Estimates, from a fitted model

# ML-estimated static permittivity; ML-estimated total thermal conductivity [W/(m K)]; ML-estimated compression modulus [GPa]; ML-estimated Young modulus [gigapascals]
NiCF6 (R-3, no. 148), 3.9 3.20 21.2 48.5
Cu2O6PY, 9 3.00 92 120
DyMgO3, 16 5.01 157 210
Ba3Ta2ZnSi2O13, 14 1.47 108 138
BaHf4(VO4)6, 14 3.02 56 82
Ba6Sm3Sb3P4O28, 13 1.37 89 113
SrLa2MnWO9, 23 1.55 134 161
Ba1.07Sr0.93DyNbCe0.018O6.04, 36 1.84 137 183
RbBiMoWO8, 26 1.20 57 69
Sm4Ti3O12, 37 2.01 179 229
LaAg3I3Cl3, 9 0.238 22.8 20.5
Cu2NbO6Pr (I4/m, no. 87), 22 2.00 111 143
KTa0.18Nb0.82O3 (P4mm, no. 99), 300 3.62 113 157
ScTiTaO6, 40 4.79 185 245
TaSe2F, 25 2.80 36.3 57
Ca2Sb2Te3O2, 47 1.18 39.1 50
ScNbS4, 28 3.11 49.6 68
Rb2VH15O11, 5.6 1.11 19.5 23.2
BeGaGeO4(OH), 7.4 6.0 119 172
NbTiO3 (C2/c), 25 5.3 187 233
TaEuSnO6, 21 4.88 163 203
Sr2EuNbO6 (C2/m), 32 2.45 133 163
Sr2LaNbO6 (C2/m, no. 12), 34 1.72 128 146
Ba2Ni0.95Zn0.05WO6, 17 3.47 147 188
YHoO3, 17 3.80 153 193
Cr0.81Nb0.19O2, 21 4.71 209 251
Nb0.71Ta0.29AgO3, 300 1.42 151 165
Na3ZnHf2ClO6 (Fd-3m), 12 1.51 85 110
K3GaO3, 8 1.91 45.9 46.6
SrGeSnO5, 14 3.22 106 128
Co2ReO4, 13 4.68 177 153
CMn4N4, 16 7.4 108 127